Machine-learning estimates, not calculations

At the surrogate r²SCAN+rVV10 level, orthorhombic titanium monosilicide (001) on hcp lutetium(101̄1) shows an ideal work of separation (W_sep) of 3.19 J m-2.
At the surrogate r²SCAN+rVV10 level, fcc platinum(100) on monoclinic arsenic telluride (100) (remark: this method failed a lab check: work of separation) shows an ideal work of separation (W_sep) of 2.76 J m-2.
At the surrogate r²SCAN+rVV10 level, rock-salt indium monotelluride (111) on fcc palladium(110) shows an ideal work of separation (W_sep) of 2.92 J m-2.
According to surrogate r²SCAN+rVV10, Heusler Co₂MnGe(110) on cubic strontium titanate (110) (remark: this method failed a lab check: work of separation) has an ideal work of separation (W_sep) of 1.51 J m-2.
According to surrogate r²SCAN+rVV10, cubic lanthanum phosphide (100) on trigonal Sm₂O₂Se(011̄1) has an ideal work of separation (W_sep) of 0.74 J m-2.
At the surrogate r²SCAN+rVV10 level, cubic argon(100) on rhombohedral lanthanum aluminate (101̄4) shows an ideal work of separation (W_sep) of 0.19 J m-2.
At the surrogate r²SCAN+rVV10 level, Fm-3m Cu(110) on Pnma CuSbS2(001) (remark: this method failed a lab check: work of separation) shows an ideal work of separation (W_sep) of 1.4 J m-2.
According to surrogate r²SCAN+rVV10, NiAl(110) on ZnF2(110) (rutile structure) (remark: this method failed a lab check: a work of adhesion's change between two substrates) has a separation work of 0.84 J m-2.
According to surrogate r²SCAN+rVV10, rhombohedral LaCuO₃(112̄0) on tetragonal manganese aluminum (001) has an ideal work of separation (W_sep) of 4.28 J m-2.
According to surrogate r²SCAN+rVV10, hexagonal Zr₅Si₃(101̄0) on orthorhombic lanthanum indate (100) (remark: this method failed a lab check: work of separation) has an ideal work of separation (W_sep) of 3.3 J m-2.
At the surrogate r²SCAN+rVV10 level, orthorhombic V₃B₄(110) on β-Mo₂N(001) shows an ideal work of separation (W_sep) of 4.53 J m-2.
According to surrogate r²SCAN+rVV10, a potassium(110)/MoSi-ended A15-type trimolybdenum silicide (001) stack (remark: this method has passed no lab check, and failed one on pairs that react) has a separation work of 1.07 J m-2.
At the surrogate r²SCAN+rVV10 level, an yttrium(0001)/orthorhombic perovskite-type strontium stannate (001) stack (remark: this method failed a lab check: a work of adhesion's change between two substrates) shows a separation work of 4.36 J m-2.
According to surrogate r²SCAN+rVV10, tetragonal Ir₃Si(101) on cubic PtSn₂(111) has an ideal work of separation (W_sep) of 2.36 J m-2.
According to surrogate r²SCAN+rVV10, cubic TbHg(111) on cubic MgPd(100) has an ideal work of separation (W_sep) of 2.75 J m-2.
According to surrogate r²SCAN+rVV10, cubic ruthenium monosilicide (110) on orthorhombic silver selenate (111) has an ideal work of separation (W_sep) of 1.6 J m-2.
According to surrogate r²SCAN+rVV10, fcc platinum(110) on titanium disilicide (010) (Cmcm) has an ideal work of separation (W_sep) of 4.84 J m-2.
According to surrogate r²SCAN+rVV10, fcc platinum(110) on hexagonal tantalum diboride (101̄1) has an ideal work of separation (W_sep) of 4.2 J m-2.
According to surrogate r²SCAN+rVV10, an aluminum(001)/pseudobrookite-type tantalum(V) nitride (011) stack (remark: this method failed its lab check) has a separation work of 1.39 J m-2.
According to surrogate r²SCAN+rVV10, a tantalum(110)/antifluorite-type lithium oxide (110) stack (remark: this method failed a lab check: a work of adhesion's change between two substrates) has a separation work of 2.05 J m-2.
At the surrogate r²SCAN+rVV10 level, fcc cobalt(100) on cubic TaIr₃(111) shows an ideal work of separation (W_sep) of 4.56 J m-2.
According to surrogate r²SCAN+rVV10, cubic niobium-tin(100) on orthorhombic Pd₃S(001) has an ideal work of separation (W_sep) of 3.86 J m-2.
At the surrogate r²SCAN+rVV10 level, Au(001) on B-ended VB2(0001) (aluminium diboride structure) (remark: this method has passed no lab check, and failed one on pairs that react) shows a separation work of 2.58 J m-2.
According to surrogate r²SCAN+rVV10, cubic rhodium silicide (100) on hexagonal beryllium(0001) has an ideal work of separation (W_sep) of 2.59 J m-2.
According to surrogate r²SCAN+rVV10, rhombohedral PdCoO₂(011̄5) on monoclinic cobalt monogermanide (110) has an ideal work of separation (W_sep) of 2.86 J m-2.
According to surrogate r²SCAN+rVV10, cubic SrMg(111) on rock-salt terbium monotelluride (100) has an ideal work of separation (W_sep) of 0.93 J m-2.
According to surrogate r²SCAN+rVV10, fcc silver(110) on α-AlAsO₄(011̄2) (remark: this method failed a lab check: work of separation) has an ideal work of separation (W_sep) of 1.25 J m-2.
At the surrogate r²SCAN+rVV10 level, a CuZn(110)/Mo-ended cubic perovskite-type strontium molybdate(IV) (001) stack (remark: this method has passed no lab check, and failed one on pairs that react) shows a separation work of 1.58 J m-2.
According to surrogate r²SCAN+rVV10, marcasite-type nickel diantimonide (101) on rutile ruthenium dioxide (100) has an ideal work of separation (W_sep) of 1.3 J m-2.
At the surrogate r²SCAN+rVV10 level, hexagonal Ta₃AlC₂(0001) on monoclinic lanthanum vanadate (010) (remark: this method failed a lab check: work of separation) shows an ideal work of separation (W_sep) of 1.95 J m-2.
At the surrogate r²SCAN+rVV10 level, Fd-3m LaRu2(110) on P-43m Cu3TaSe4(100) (remark: this method failed a lab check: work of separation) shows an ideal work of separation (W_sep) of 1.62 J m-2.
At the surrogate r²SCAN+rVV10 level, cubic carbon(111) on trigonal SrZn₂As₂(0001) shows an ideal work of separation (W_sep) of 0.69 J m-2.